Learned estimates of DFT results for possibly hypothetical materials (not simulated directly).

ordered Ba₀.₅Ca₁.₅In₀.₅Ga₁.₅Se₅ (P1̄) by ML-r2SCAN+rVV10 and r2SCAN -> wavenumber of the highest-lying longitudinal polar phonon 306 cm-1
Lu₂Ge₂O₇ (Fd3̄m) by ML-DFT-r2SCAN -> wavenumber of the highest-lying longitudinal polar phonon 758 cm-1
strontium magnesium sulfide (Sr₂MgS₅) (Pnma) by ML-r2SCAN and r2SCAN+rVV10 -> wavenumber of the highest-lying longitudinal polar phonon 478 cm-1
CaMoSbO6 (C2/c) by ML-r2SCAN+U and HSE06 -> wavenumber of the highest-lying longitudinal polar phonon 743 cm-1
K2CdAu4Te4 (Ibam) by ML-DFT-r2SCAN -> wavenumber of the highest-lying longitudinal polar phonon 193 cm-1
AsF5 (Pnma) by ML-r2SCAN and r2SCAN+rVV10 -> wavenumber of the highest-lying longitudinal polar phonon 849 cm-1
Be6HgSe3S4 (P1) by ML-r2SCAN and r2SCAN+rVV10 -> wavenumber of the highest-lying longitudinal polar phonon 652 cm-1
sodium chromium titanium oxide (Na₃Cr₃TiO₈) (R3̄m) by ML-r2SCAN+U and HSE06 -> wavenumber of the highest-lying longitudinal polar phonon 704 cm-1
sodium aluminum oxide (Na₂Al₄O₇) (P3̄) by ML-DFT-r2SCAN -> wavenumber of the highest-lying longitudinal polar phonon 929 cm-1
CuMg2GaSe4 (I-42m) by ML-DFT-r2SCAN -> wavenumber of the highest-lying longitudinal polar phonon 332 cm-1
sodium lithium zirconium selenide (NaLiZrSe₃) (P1) by ML-r2SCAN+rVV10 and r2SCAN -> wavenumber of the highest-lying longitudinal polar phonon 344 cm-1
RhB₂O₄ (C2/c) by ML-r2SCAN+U and HSE06 -> wavenumber of the highest-lying longitudinal polar phonon 1228 cm-1
YAgTeSe (P2₁) by ML-r2SCAN+rVV10 and r2SCAN -> wavenumber of the highest-lying longitudinal polar phonon 217 cm-1
Na2SnAs2S6 (P-3) by ML-r2SCAN+rVV10 and r2SCAN -> wavenumber of the highest-lying longitudinal polar phonon 400 cm-1
calcium copper thorium selenide (Ca₂Cu₂ThSe₅) (Cmme) by ML-r2SCAN+rVV10 and r2SCAN -> wavenumber of the highest-lying longitudinal polar phonon 244 cm-1
sodium manganese tin selenide (Na₂MnSnSe₄) (I4̄2m) by ML-r2SCAN+rVV10 and PBEsol+U -> wavenumber of the highest-lying longitudinal polar phonon 255 cm-1